Machine-learning estimates, not calculations

With ML-r2SCAN meta-GGA, we obtain for vacancy-assisted diffusion of substitutional I on P sites in GaP (F$\bar{4}$3m) (zinc-blende, q=-1) a migration barrier of 3.24 eV.